Estimated by a model fitted to DFT

According to ML-HSE06, the Cd_Al-Nb_Al complex in θ-Al2O3 has a fixed-charge binding energy for Cd_Al(0) + Nb_Al(+2) → Cd_Al–Nb_Al(+2) of 0.26 eV.